# Properties predicted by machine learning (not first-principles results)

The (11-3) face of HfBa2Se4 (space group P-1) (from the bulk band edges) was studied in ML-DFT-HSE06, where its IP equals 5.03 eV.

Within ML-DFT-r2SCAN, the (11-1) surface of Ti2B2O7 (space group C2/m) is found to have an IP of 7.62 eV.

Zr3CrGe3 (space group C2/m) was studied in ML-DFT-r2SCAN, where its ħω_p equals 1.81 eV.

Within ML-r2SCAN+rVV10, 2L-HfTeS (remark: this method failed a lab check) is found to have an interfacial work of separation of 0.278 J m⁻².

Within ML-r2SCAN+rVV10 with HSE06 band edges, a film of Ti(0001) on CaO(100) (remark: this method failed a lab check) is found to have a barrier height ΦBn of 0.76 eV.

In2Ir (space group P4/mmm) was studied in ML-r2SCAN+rVV10, where its K0 equals 125 GPa.

Within ML-DFT-r2SCAN, Al3Rh4Sn (space group P312) is found to have a ΔHf of -0.91 eV/atom.

Within ML-DFT-r2SCAN, the (01-12) surface of Co3NiGe2Te10 (space group P3m1) is found to have a γ_surf of 0.37 J m⁻².

Within ML-BEEF-vdW, on RPBE's structures, the (010) surface of CeNi3Mg6 (space group Pmmn) is found to have an O adsorption energy (BEEF-vdW) of -2.41 eV.

Hf3Nb6V2Ni4Ag (space group P4/mmm) was studied in ML-DFT-r2SCAN, where its estimated energy band gap equals 0.00 eV.

Hg2CuTi2RaO7 (space group Pnma) was studied in ML-r2SCAN+U, where its K0 equals 85 GPa.

Mg_{i} diffusion in MgKP (space group P4/nmm) (ion charge: 3, path: the easiest) was studied in ML-HSE06 on a learned potential's paths, where its barrier height for migration equals 0.59 eV.

the β-Al1.5In0.25Ga0.25O3–β-Al0.5In0.25Ga1.25O3 heterointerface, pseudomorphic on β-Al0.75Ga1.25O3(010) was studied in an ML model of a dielectric-dependent hybrid+SOC (remark: this method failed a lab check), where its conduction band lineup (β-Al0.5In0.25Ga1.25O3 measured from β-Al1.5In0.25Ga0.25O3) equals -0.77 eV.

P21/m MoTe2(001) on F-43m BAs(111)B was studied in ML-r2SCAN+rVV10 (remark: this method failed a lab check), where its separation work equals 0.42 J m⁻².

The (110) face of ScRb3O4 (space group P2_1/c) was studied in ML-DFT-r2SCAN, where its IP equals 2.89 eV.

Within ML-r2SCAN+rVV10, fcc Co(111)/Cu2O(110) (remark: this method failed a lab check) is found to have a separation work of 2.31 J m⁻².